However they are worded, all statements below give machine-learned estimates of the named method's results, not calculations or measurements. Some random noise has been added.

Q: What is the estimated r2SCAN+rVV10 relaxed adhesion energy (work per area to split the interface, minimized over which surface keeps the impurity) for Sn(100) deposited over 8.0 atoms of S per square nanometre on rhenium diboride-type ReB2(11-20) (remark: this method has passed no lab check, and failed one on pairs that react)? A: about 0.8 J/m2.
Based on estimated HSE06, the trap binding energy (last interstitial only, all species neutral, positive if trapped) for a vacancy with three N on neighbouring lattice sites in silicon with the Mo_i defect attached is estimated at 1.5 eV.
Estimated r2SCAN predicts the minimum segregation energy (interface minus semiconductor interior, at the most favourable site) for one Ag atom in an interstitial position at the boundary between Ge(110) and a film of VGe2 (CrSi2 type) (remark: an idealized interface) to be -2.00 eV.
Based on estimated HSE06, the defect-pair binding energy (all species neutral, positive for attraction) for the 1NN complex of one Re atom in place of a host Cu atom with Cr substituting for Cu in cuprite Cu2O is estimated at 3.1 eV.
The estimated r2SCAN+rVV10 value of the work of separation (relaxed, with the impurity staying on whichever surface gives the lower energy) for Bi(0001) on WO3(-101) (monoclinic tungsten trioxide structure) with Zr at 1.83 monolayer coverage trapped beneath the film (remark: this method failed a lab check: a work of adhesion's change between two substrates) is 1.06 J/m2.
Entry for substitutional P on the O site directly beside P substituting for In in In2O3: estimated HSE06 neutral-pair binding energy = 2.04 eV.
In this work, the neutral binding energy (referenced to the two isolated neutral defects, positive if pairing is favoured) for the nearest-neighbour pair of substitutional Cl on the O site and Hf at an interstitial site in α-Al2O3 at the estimated HSE06 level is -1.0 eV.
The estimated r2SCAN data give the best-site segregation energy (interface minus semiconductor interior) for Ga at a site normally held by Si at the amorphous Ti0.6Zn0.4O1.6/SiGe(001) interface (remark: an idealized interface; a learned potential made the glass) as about -0.1 eV.
Using estimated r2SCAN+rVV10, we find that the work of separation after relaxation for the Ir(001)/NaF(001) (rock salt structure) stack with an amount of O equivalent to 0.15 ML between the layers (remark: this method failed a lab check: a work of adhesion's change between two substrates) is 0.4 J/m².
This section concerns the Cu(001)/valentinite-type Sb2O3(100) interface with 3.0 atoms of C per square nanometre (remark: not checked against measurements), whose relaxed work of separation in estimated r2SCAN is about 0.0 J/m².
Applied to Pd(001) bonded to CdF2(111) (fluorite structure) with C at a dose of 4.8e14 cm^-2 in between (remark: not checked against measurements), estimated r2SCAN gives the separation energy per unit area (after relaxation, impurity kept on the side that minimizes the energy) as 0.51 J/m2.
Our estimated r2SCAN estimate of the energy of segregation (dopant at the optimal interface site minus dopant in the semiconductor) for an interstitial O atom at the buried interface of Zn-covered SiGe(110) (remark: an idealized interface) is -1.1 eV.
The estimated r2SCAN+rVV10 data give the relaxed work of separation (impurity left on the energetically preferred surface) for the Ag(001)/Mo2N(001) (anti-anatase structure) stack with 1/3 ML of O between the layers (remark: this method has passed no lab check, and failed one on pairs that react) as about 1.25 J/m2.
If estimated HSE06 is used for a vacant site bordered by one Bi and two Ga in substitutional positions in Ge, the resulting total neutral-cluster binding energy is 2.5 eV.
If estimated HSE06 is used for Ge with a substitutional Si atom sitting right next to one Fe atom in an interstitial position, the resulting binding energy (drop in energy from two distant neutral defects to one neutral pair) is 0.6 eV.
Estimated r2SCAN relaxed interfacial work of separation for W(110) on orthorhombic perovskite-type CaZrO3(001) with Cl at a coverage of 2/3 ML between them (remark: not checked against measurements): 0.1 J/m2.
The estimated r2SCAN+rVV10 value of the relaxed separation work for a layer of Ti(0001) on a substrate of rhombohedral trifluoride-type AlF3(10-10) with a sheet density of 1.0e15 S atoms per cm² sandwiched between them (remark: this method failed a lab check: a work of adhesion's change between two substrates) is about 0.8 J/m².
